Compound & Theory & Interface energy [J/m²] \\
\hline
CrSi on GaP(001) & ML-DFT (r2SCAN) & 1.62 \\